formula & space group & system & functional & remark & result \\
\hline
orthorhombic Mg3Ti4Al intermetallic & Cmmm, No. 65 & - & ML-DFT (r2SCAN) & - & elastic constant (C33) 117 GPa \\
tetragonal Li3ZnH5 (lithium zinc hydride) & I4/mcm, No. 140 & - & ML-DFT (r2SCAN) & - & r2SCAN gap without the coupling 3.7 eV \\
orthorhombic CaMgGe (calcium magnesium germanide) & Pnma, No. 62 & point defect Nb_Ca & ML-hybrid DFT (HSE06) & further charges may be stable & transition level below conduction band (+1/0) 0.2 eV \\
triclinic Cs2Cu3FeF12 (cesium copper iron fluoride) & P1, No. 1 & - & ML-r²SCAN shifted to the HSE06 gap & - & onset of direct absorption at 1 per μm 1.4 eV \\
monoclinic Zn3InGe (zinc indium germanide) & P2_1/m, No. 11 & - & ML-DFT (r2SCAN) & - & absorption of a small sphere in water (700 to 1350 nm) 1.9 μm²/μm³ \\
tetragonal ZrPdO4 (zirconium palladium oxide) & I4_1/a, No. 88 & - & ML-DFT (r2SCAN) & - & electron Frohlich coupling 1.7 \\
rhombohedral Mn3Al intermetallic & R-3m, No. 166 & - & ML-DFT (r2SCAN) & - & lowest plasmon 16 eV \\
orthorhombic Y5Rh2Pd intermetallic & Imm2, No. 44 & - & ML-DFT (r2SCAN) & - & states at the Fermi level 0.7 per eV per atom \\
orthorhombic MoK2O2F4 & Ama2, No. 40 & - & ML-r²SCAN shifted to the HSE06 gap & - & birefringence at long wavelengths 0.19 \\
triclinic FeGaCr4Li2O16 & P-1, No. 2 & - & ML-r²SCAN+U shifted to the HSE06 gap & - & refractive index at 589 nm 2.2 \\
monoclinic Tl2Y2NpTe6 (thallium yttrium neptunium telluride) & C2/m, No. 12 & - & ML-r²SCAN+rVV10 shifted to the HSE06 gap & - & predicted onset above band gap 0.40 eV \\
triclinic TeO3 (tellurium(VI) oxide) & P-1, No. 2 & - & ML-r²SCAN shifted to the HSE06 gap & - & Abbe number 24 \\
orthorhombic Sn2HfSeS3 & Pnma, No. 62 & point defect H_i & ML-r²SCAN+rVV10 with HSE06 band edges & further charges may be stable & transition level below conduction band (+1/0) 0.3 eV \\
rhombohedral FeIn6HoPS7 & R-3m, No. 166 & at 300 kelvin & ML-DFT (r2SCAN) & - & tunnelling percent of conductivity 11 \\
Ta3Al2C(110) on a SrS(100) substrate & - & - & ML-r²SCAN+rVV10 with HSE06 band edges & this method failed a lab check & hole barrier 2.8 eV \\
tetragonal CaY3Fe3Co intermetallic & P4/mmm, No. 123 & - & ML-DFT (r2SCAN) & - & interband ε2 (1.25 eV) 25 \\